Estimated by a model fitted to DFT

BeO in P63mc, Fe migration by the interstitial mechanism, wurtzite, charge +1 / ML-estimated HSE06 / migration barrier 1.01 eV
orthorhombic YF3, diffusion of interstitial chromium, 3+ charge state / ML-HSE06 / migration barrier 1.87 eV
Ge in Fd-3m, Au migration by the interstitial mechanism, diamond-cubic, charge +1 / ML-predicted HSE06 / migration barrier 0.16 eV
SiC in P63mc, Co migration by the interstitial mechanism, 4H, charge 0 / ML-r²SCAN / migration barrier 1.55 eV
bulk 2H-WS2, diffusion of interstitial germanium, 1+ charge state / ML-estimated r²SCAN / migration barrier 1.24 eV
zinc-blende AlAs, diffusion of interstitial helium, neutral charge state / ML-predicted r²SCAN / migration barrier 0.88 eV
GaP in F-43m, Mo migration by the interstitial mechanism, zinc-blende, charge +4 / ML-predicted r²SCAN / migration barrier 1.72 eV
zinc-blende InP, diffusion of interstitial carbon, 4+ charge state / ML-r²SCAN / migration barrier 1.72 eV
bulk 2H-WSe2, diffusion of interstitial germanium, 2- charge state / surrogate r²SCAN / migration barrier 1.28 eV
rutile SnO2, diffusion of interstitial cobalt, 1+ charge state / estimated HSE06 / migration barrier 0.47 eV
bixbyite In2O3, V(In)-mediated Fe(In) diffusion, 2- charge state / ML-predicted HSE06 / migration barrier 2.09 eV
zircon-type ZrSiO4, diffusion of interstitial antimony, 3+ charge state / ML-estimated r²SCAN / migration barrier 1.31 eV
orthorhombic Si2N2O, diffusion of interstitial hafnium, neutral charge state / ML-estimated HSE06 / migration barrier 1.12 eV
bixbyite Y2O3, diffusion of interstitial bismuth, 1- charge state / ML-estimated r²SCAN / migration barrier 1.25 eV
β-Si3N4, diffusion of interstitial carbon, neutral charge state / ML-predicted r²SCAN / migration barrier 1.1 eV
diamond-cubic C, diffusion of interstitial zinc, neutral charge state / ML-predicted r²SCAN / migration barrier 2.4 eV
rock-salt TiN, V(N)-mediated Cd(N) diffusion / ML-estimated r²SCAN / migration barrier 4.12 eV
zinc-blende GaSb, diffusion of interstitial tantalum, 2+ charge state / estimated r²SCAN / migration barrier 1.57 eV
diamond-cubic Si, diffusion of interstitial copper, 2+ charge state / ML-estimated r²SCAN / migration barrier 0.31 eV
SnO in P4/nmm, Mg migration by the interstitial mechanism, tetragonal, charge +2 / ML-HSE06 / migration barrier 0.64 eV
ordered ferroelectric HfZrO4, diffusion of interstitial copper, 2+ charge state / ML-estimated HSE06 / migration barrier 1.72 eV
rutile GeO2, V(Ge)-mediated Ba(Ge) diffusion, 6- charge state / estimated HSE06 / migration barrier 2.66 eV
zircon-type HfSiO4, diffusion of interstitial carbon, 2+ charge state / surrogate r²SCAN / migration barrier 1.67 eV
HfO2 in Pca21, Au migration by the interstitial mechanism, polar orthorhombic, charge +1 / ML-estimated r²SCAN / migration barrier 1.23 eV